LiNbTe2 [R-3m] by ML-DFT-r2SCAN -> G-modulus 27.5 GPa
CaPtSe5O2 [Cmcm] by ML-DFT-r2SCAN -> G-modulus 15.3 GPa
MgPdF4 [R-3, rhombohedral] by ML-r²SCAN+U -> G-modulus 32.1 GPa
HfTi3Ga8Ni4Ru2 [P-3m1, trigonal] by ML-DFT-r2SCAN -> G-modulus 76 GPa